Q: What does ML-r²SCAN+rVV10 give for the Nb (110)/MoTe₂ monolayer junction?
A: The unrelaxed work of separation is 1.5 J/m².

Task: estimate the ML-r²SCAN+rVV10 result for the Ti₂CCl₂/MoS₂ monolayer junction.
Answer: unrelaxed work of separation 0.3 J/m²

Task: estimate the ML-r²SCAN+rVV10 result for monolayer arsenene on Pd(100).
Answer: unrelaxed work of separation 2.2 J/m²

Task: estimate the ML-r²SCAN+rVV10 result for the Ni (100)/α-In₂Se₃ monolayer (tetrahedral In down) junction.
Answer: unrelaxed work of separation 3.6 J/m²

Q: What does ML-r²SCAN+rVV10 give for the Ru (101̄0)/GaSe monolayer junction?
A: The unrelaxed work of separation is 1.2 J/m².

Q: What does ML-r²SCAN+rVV10 give for the Ti₃C₂Cl₂/BiOCl monolayer junction?
A: The unrelaxed work of separation is 0.2 J/m².

Q: What does ML-r²SCAN+rVV10 give for the Ni (111)/Sb₂Te₃ monolayer junction?
A: The unrelaxed work of separation is 1.6 J/m².

Task: estimate the ML-r²SCAN+rVV10 result for the NbC (100)/ZrNCl monolayer junction.
Answer: unrelaxed work of separation 0.6 J/m²

Q: What does ML-r²SCAN+rVV10 give for the Hf (0001)/α-In₂Se₃ monolayer (tetrahedral In down) junction?
A: The unrelaxed work of separation is 5.6 J/m².

Q: What does ML-r²SCAN+rVV10 give for the Au (111)/PbI₂ monolayer junction?
A: The unrelaxed work of separation is 0.4 J/m².

Q: What does ML-r²SCAN+rVV10 give for monolayer GeS on AuAl2(111)?
A: The unrelaxed work of separation is 1.2 J/m².

Q: What does ML-r²SCAN+rVV10 give for the NiAl (110)/PtS₂ monolayer junction?
A: The unrelaxed work of separation is 1.4 J/m².

Q: What does ML-r²SCAN+rVV10 give for the NbC (100)/h-BN monolayer junction?
A: The unrelaxed work of separation is 0.4 J/m².

Q: What does ML-r²SCAN+rVV10 give for the Rh (100)/α-In₂Se₃ monolayer (tetrahedral In down) junction?
A: The unrelaxed work of separation is 3.2 J/m².

Task: estimate the ML-r²SCAN+rVV10 result for the Ag (110)/PbI₂ monolayer junction.
Answer: unrelaxed work of separation 0.4 J/m²

Q: What does ML-r²SCAN+rVV10 give for the RuAl (110)/WSSe monolayer (S side down) junction?
A: The unrelaxed work of separation is 1.4 J/m².

Q: What does ML-r²SCAN+rVV10 give for the VS₂/SnSe monolayer junction?
A: The unrelaxed work of separation is 0.4 J/m².

Q: What does ML-r²SCAN+rVV10 give for the RhTe₂/Sb₂Te₃ monolayer junction?
A: The unrelaxed work of separation is 0.4 J/m².

Task: estimate the ML-r²SCAN+rVV10 result for the Zn (101̄0)/PtS₂ monolayer junction.
Answer: unrelaxed work of separation 0.5 J/m²

Task: estimate the ML-r²SCAN+rVV10 result for the NbSe₂/HfSe₂ monolayer junction.
Answer: unrelaxed work of separation 0.3 J/m²

Task: estimate the ML-r²SCAN+rVV10 result for the CoSi₂ (110)/HfSe₂ monolayer junction.
Answer: unrelaxed work of separation 0.6 J/m²

Task: estimate the ML-r²SCAN+rVV10 result for monolayer WSSe (Se side down) on Ag(110).
Answer: unrelaxed work of separation 0.7 J/m²

Q: What does ML-r²SCAN+rVV10 give for the Cd (101̄0)/PtSe₂ monolayer junction?
A: The unrelaxed work of separation is 0.5 J/m².

Q: What does ML-r²SCAN+rVV10 give for the 1T-TaSe₂/MoSe₂ monolayer junction?
A: The unrelaxed work of separation is 0.3 J/m².